CaMgP2Te6 (No. 146) was studied in ML-hybrid DFT (HSE06), where its estimated band gap equals 1.98 eV.
the amorphous ZrO2/Co3Al interface, interfacial oxygen 4.5 nm⁻² was studied in ML-DFT (r2SCAN) (remark: a learned potential made the glass), where its unrelaxed W_sep equals 3.24 J m-2.
hexagonal YCu5 (10-10) with a tetragonal K2PtCl4 (001) overlayer was studied in ML-r²SCAN+rVV10 (remark: this method failed a lab check), where its W_sep equals 1.25 J m-2.
Within ML-r²SCAN+D4, CdCa5Se6 (cadmium calcium selenide) (No. 156) is found to have an E_f of -2.04 eV atom⁻¹.
an amorphous SiO2–HfO2 dielectric stack incorporating a layer of Pr–P–O with cation fractions of 75% Pr and 25% P was studied in ML-DFT (r2SCAN) (remark: a learned potential made the glass; this method failed a lab check; the HfO2 is largely crystalline), where its threshold voltage shift equals -0.520 V.
Mg6Hf2N7 (magnesium hafnium nitride) (No. 164) was studied in ML-DFT-PBEsol, where its estimated band gap equals 0.00 eV.
Within ML-DFT (r2SCAN), C12H8N2O7S (Cc) is found to have a B0 of 13.0 GPa.
Within ML-r²SCAN+U, a neutral vacant O site in scandium orthoaluminate (ScAlO3) (No. 62) (μ_O at the O-rich limit) is found to have an E_form of 7.08 eV.
Within ML-DFT (r2SCAN), a (100)-oriented intermetallic SrIn surface (No. 43) is found to have a work function of 2.97 eV.
Within ML-DFT (r2SCAN), the (101) surface plane of TlAgZn12S14 (thallium silver zinc sulfide) (No. 1) is found to have a specific surface energy of 0.48 J m-2.
a (100)-oriented intermetallic TmZnPd surface (No. 74) was studied in ML-DFT (r2SCAN), where its specific surface energy equals 1.41 J m-2.
Within ML-DFT (r2SCAN), tribarium diantimonide (Ba3Sb2) (No. 122) (temperature: 300) is found to have a direction-averaged phonon thermal conductivity of the isotopically pure crystal at 300 K from the Boltzmann transport equation with r2SCAN of 0.79 W m-1 K-1.
Within ML-DFT (r2SCAN), lead metaborate (PbB2O4) (No. 63) is found to have an electronic part of the relative permittivity (εel) of 3.81.
Within ML-DFT (r2SCAN), a (011)-oriented Al2SiO5 surface (No. 63) (from the bulk band edges) is found to have a VBM depth below vacuum of 7.71 eV.
Within ML-r²SCAN+rVV10, a (10-10)-oriented Dy3(SeO3)4F surface (No. 186) (remark: 4f levels left out) is found to have a VBM depth below vacuum of 6.59 eV.
a (101)-oriented Fe2Ag3Sb3O14 surface (No. 4) was studied in ML-DFT (r2SCAN), where its specific surface energy equals 0.96 J m-2.